Within ML-DFT-HSE06, Ba2MgP2 (space group Ibam) is found to have an electronic permittivity of 7.23.
Within ML-DFT-r2SCAN, Zn7Ag3Rh (space group R-3) is found to have a plasma frequency of 5.27 eV.
Within ML-DFT-HSE06, a W self-interstitial in Sr3W2O9 (space group C2/c) (remark: further charges may be stable) is found to have a transition level above valence band (+1/0) of 3.87 eV.
SmVBC (space group P4/nmm) was studied in ML-DFT-r2SCAN, where its plasma energy in r2SCAN equals 3.56 eV.
YScSiC (space group Cmcm) was studied in ML-DFT-r2SCAN, where its phonon-limited resistivity at 300 K equals 46.2 μΩ cm.
IrZn7 (space group I4/mmm) was studied in ML-DFT-r2SCAN, where its bulk modulus equals 127 GPa.
Within ML-r²SCAN+U and HSE06, MnNb2O6 (space group P42/mnm) is found to have an electronic permittivity of 5.43.
P vacancy in Ag2H2P2O7 (space group Fddd) (in the growth that favours it most) was studied in ML-r²SCAN with HSE06 band edges (remark: further charges may be stable), where its formation energy with Fermi level in mid gap equals 3.80 eV.
Within ML-DFT-HSE06, a Sb self-interstitial in ScNiSb (space group F-43m) (remark: further charges may be stable) is found to have a transition level above valence band (0/-1) of 0.25 eV.
Within an ML model of a dielectric-dependent hybrid + SOC, LaAl0.25In0.75O3/CaHfO3 on K0.5Ag0.5NbO3(001) (remark: this method failed a lab check) is found to have an electron barrier from the first layer into the second of 0.67 eV.
Within ML-DFT-r2SCAN, Al2RuVO6 (space group P63/mmc) is found to have a formation energy of -2.51 eV/atom.
Dy2O3(110) contacted by YGe3(010) was studied in ML-r²SCAN+rVV10 with HSE06 band edges (remark: this method failed a lab check; 4f levels left out), where its electron barrier equals 0.98 eV.
C15H18N2O (space group P1) was studied in ML-r²SCAN+rVV10, where its hole mass equals 9.3 m_e.
Within ML-DFT-HSE06, a Sb self-interstitial in CaZn2Sb2 (space group P-3m1) (remark: further charges may be stable) is found to have a transition level above valence band (0/-1) of 0.11 eV.
Within an ML model of a dielectric-dependent hybrid + SOC, a β-(Al0.75In0.25)2O3/β-AlIn0.5Ga0.5O3 heterostructure on β-AlGaO3(010) (remark: this method failed a lab check) is found to have an electron barrier from the first layer into the second of -0.85 eV.
TaS2Cl2 (space group C2/m) was studied in ML-r²SCAN and r²SCAN+rVV10, where its electronic permittivity equals 4.99.
Within ML-DFT-r2SCAN, Ti3Sn6WO14 (space group Cm) is found to have an electronic permittivity of 7.20.
PtAl2 on Si(001), with segregated Sn was studied in ML-r²SCAN with HSE06 band edges (remark: this method failed a lab check), where its electron barrier equals 0.63 eV.
Within ML-DFT-r2SCAN, amorphous SiO2/HfO2 with an oxide layer of 50% Be and 50% Ti (remark: a learned potential made the glass; this method failed a lab check; the HfO2 is largely crystalline) is found to have a threshold shift of 0.030 V.
non-crystalline Si0.45Al0.41La0.14O1.725 was studied in ML-DFT-r2SCAN (remark: a learned potential made the glass), where its formation energy equals -3.12 eV/atom.
Within ML-DFT-r2SCAN, a neutral missing F atom in RbAl6Si2F27 (space group C2) (F-rich) is found to have a formation energy of 6.41 eV.
Within ML-r²SCAN+rVV10, amorphous Sr48La37P15 oxide (remark: a learned potential made the glass) is found to have a formation energy of -3.32 eV/atom.
Within ML-r²SCAN with HSE06 band edges, a F atom occupying an O lattice site in CaV2O6 (space group C2/m) (remark: further charges may be stable) is found to have a transition level above valence band (+1/0) of 2.58 eV.
the Cd3Tl/a-HfO2 interface was studied in ML-DFT-r2SCAN (remark: a learned potential made the glass; this method failed a lab check), where its effective work function equals 3.84 eV.
Within ML-r²SCAN+rVV10, amorphous Zr44Sr41La15 oxynitride with 43% N (remark: a learned potential made the glass) is found to have a Young's modulus of 77 GPa.
Within ML-r²SCAN with HSE06 band edges, Y on the Li site in LiY3GeS7 (space group P63) (in the growth that favours it most) (remark: further charges may be stable) is found to have a formation energy with Fermi level in mid gap of 1.26 eV.
Within ML-DFT-r2SCAN, Ti2IrAl3 (space group P63/mmc) is found to have a formation energy of -0.73 eV/atom.
WSi (space group P213) was studied in ML-DFT-r2SCAN, where its mean linear thermal expansion at 300 K equals 5.5 ppm/K.
non-crystalline Ga0.04Ge0.05As0.12Se0.17S0.62 was studied in ML-r²SCAN+D3 (remark: a learned potential made the glass), where its formation energy equals -0.06 eV/atom.
CsZr2As3 (space group P-3m1) was studied in ML-DFT-r2SCAN, where its phonon-limited resistivity at 300 K equals 60 μΩ cm.
Within ML-DFT-r2SCAN, an YNi3Ga2(2 1 1) slab (space group P4/m) is found to have a surface energy of 1.53 J/m2.
Rb2Si5Ni4Pt2 (space group P4/nmm) was studied in ML-DFT-r2SCAN, where its formation energy equals -0.44 eV/atom.